Estimates for ideal, clean interfaces

1. AlAs(110) on top of SiC2N4(100): ML-estimated r²SCAN+rVV10 work of interfacial separation 0.8 J/m²
2. P63/mmc Be(10-11) on Pm-3m NbRh3(111): ML-estimated r²SCAN+rVV10 work of interfacial separation 4.83 J/m²
3. Zr5Ge3(10-10) on top of NaI(110): ML-estimated r²SCAN+rVV10 (remark: this method failed a lab check: work of separation) work of interfacial separation 0.92 J/m²
4. Pt(001) on a B-terminated Ta2B(001) substrate: ML-estimated r²SCAN+rVV10 (remark: this method has passed no lab check, and failed one on pairs that react) work of separation (WoS) 5.28 J/m²